the interface of β-AlGaO3 with β-In0.25Al0.75GaO3 on a (−201) β-Al0.25Ga1.75O3 substrate was studied in an ML model of a dielectric-dependent hybrid+SOC (remark: this method failed a lab check), where its conduction band step from β-AlGaO3 to β-Al0.75In0.25GaO3 equals -0.33 eV.
the interface of β-Ga2O3 with β-AlGa0.75In0.25O3 on a (010) β-Sc2O3 substrate was studied in an ML model of a dielectric-dependent hybrid+SOC (remark: this method failed a lab check), where its conduction band step from β-Ga2O3 to β-AlIn0.25Ga0.75O3 equals 0.65 eV.
Within an ML model of a dielectric-dependent hybrid+SOC, the interface of La0.5Bi0.5Sc0.5Y0.5O3 with KNb0.5Ta0.5O3 on a (001) PrScO3 substrate (remark: this method failed a lab check) is found to have a conduction band step from La0.5Bi0.5Sc0.5Y0.5O3 to KTa0.5Nb0.5O3 of -1.52 eV.
Within an ML model of a dielectric-dependent hybrid+SOC, the interface of Ag0.5K0.5NbO3 with SrSnO3 on a (001) SrSn0.5Ti0.5O3 substrate (remark: this method failed a lab check) is found to have a conduction band step from K0.5Ag0.5NbO3 to SrSnO3 of 0.82 eV.